These calculated values have been blurred a little, so none is exact

approximate HSE06 predicts that a defect pair of the fluorine interstitial and the fluorine interstitial in 4H-SiC has a binding energy (positive if they attract) (F_i(-1) + F_i(-1) → F_i–F_i(-2)) of -0.44 eV.
approximate HSE06 predicts that a vacancy of O next to a vacancy of O in ZrSiO4 (I41/amd) has a binding energy (positive if they attract) (v_O(0) + v_O(0) → v_O–v_O(0)) of 0.78 eV.
approximate HSE06 predicts that a defect pair of niobium on the titanium site and an oxygen vacancy defect in anatase (TiO2) has a binding energy (positive if they attract) (Fermi level at mid-gap) of -0.41 eV.
approximate HSE06 gives a defect pair of fluorine on the oxygen site and zirconium on the yttrium site in bixbyite Y2O3 a binding energy (positive if they attract) (F_O(-1) + Zr_Y(-1) → F_O–Zr_Y(-2)) of -0.08 eV.
approximate HSE06 predicts that a defect pair of nitrogen on the oxygen site and a gallium vacancy defect in InGaZnO4 (P2/m) (an ordered alloy) (remark: the host may rearrange around N_O–v_Ga(+1); the host may rearrange around v_Ga(0); v_Ga can rearrange into a lower defect) has a binding energy (positive if they attract) (N_O(+1) + v_Ga(0) → N_O–v_Ga(+1)) of 5.42 eV.
approximate HSE06 gives a defect pair of nitrogen on a lattice site and platinum on a lattice site in diamond cubic Si (Fd-3m) a binding energy (positive if they attract) (between neutral defects) of 1.62 eV.
approximate HSE06 gives a defect pair of germanium on the aluminum site and titanium on the aluminum site in α-Al2O3 (remark: some electrons of Ge_Al–Ti_Al(-3) may be the host's own) a binding energy (positive if they attract) (Ge_Al(-2) + Ti_Al(-1) → Ge_Al–Ti_Al(-3)) of -0.07 eV.
approximate HSE06 gives C on As's site next to C on As's site in zinc-blende GaAs (F-43m) a binding energy (positive if they attract) (Fermi level at the valence band's top) of -0.26 eV.
approximate HSE06 predicts that an oxygen divacancy in hexagonal La2O3 (P-3m1) has a binding energy (positive if they attract) (v_O(0) + v_O(0) → v_O–v_O(0)) of -0.44 eV.
approximate HSE06 predicts that Si on Ga's site next to interstitial N in wurtzite GaN (P63mc) has a binding energy (positive if they attract) (between neutral defects) of 1.64 eV.
approximate HSE06 gives a defect pair of aluminum on the indium site and molybdenum on the indium site in c-In2O3 a binding energy (positive if they attract) (between neutral defects) of 0.2 eV.
approximate HSE06 predicts that a defect pair of a nitrogen-on-boron antisite defect and a boron vacancy defect in h-BN (remark: v_B can rearrange into a lower defect) has a binding energy (positive if they attract) (N_B(0) + v_B(-2) → N_B–v_B(-2)) of 1.43 eV.